# Approximate values from a learned model for materials that may not exist

| formula | symmetry | case | method | WF [eV] |
|---|---|---|---|---|
| LaSc40Co10Sn6 | Pmm2 | (110) surface | ML-DFT (r2SCAN) | 3.28 |
| (1 0 0)-oriented Ge2Sb2Yb surface | I4/mmm | - | ML-DFT (r2SCAN) | 4.30 |